Surrogate-model predictions for materials that may not exist (not calculations).

Calculations on the (100) surface of ZnAlAsF6 in C2 (from the bulk band edges) with ML-r²SCAN+U yield an ionization potential of 7.45 eV. Calculations on a TiScLiSe4(010) slab in P2_1/m (from the bulk band edges) with ML-r²SCAN+rVV10 yield an ionization potential of 5.75 eV. Calculations on the (001) surface of Sr4MnGa2S6F4 in Fmmm (from the bulk band edges) with ML-DFT-r2SCAN yield an ionization potential of 5.65 eV. Calculations on an AgSbF4(100) slab in Pnma (from the bulk band edges) with ML-DFT-r2SCAN yield an ionization potential of 6.43 eV. Calculations on an InF3(10-11) slab in P6_3/mmc (from the bulk band edges) with ML-DFT-r2SCAN yield an ionization potential of 10.92 eV. With ML-DFT-r2SCAN, we obtain for a BaGeB2O6(2-1-16) slab in R-3 (from the bulk band edges) an ionization potential of 7.04 eV. With ML-r²SCAN+rVV10, we obtain for the (101) surface of YAsS3 in Pnma (from the bulk band edges) an ionization potential of 5.44 eV. With ML-r²SCAN+U, we obtain for a NiTe4O12(010) slab in P1 (from the bulk band edges) an ionization potential of 8.19 eV.